ML-DFT-r2SCAN predicts that Mn2BiO7 (C222_1, orthorhombic) has an estimated electronic band gap of 0.00 eV.